Estimates for ideal, clean interfaces

a Fm-3m Co(111)/P-3m1 CaMg2N2(10-11) junction was studied in ML-r²SCAN+rVV10 (remark: this method failed a lab check: work of separation), where its work of separation equals 1.17 J/m².